Machine-learning estimates, not calculations

Compound  Case  Method  Binding energy (positive if they attract) (C_i(0) + Mn_i(0) → C_i–Mn_i(0)) [eV]
monoclinic Ga2O3  complex of a carbon interstitial and interstitial manganese  ML-predicted HSE06  0.81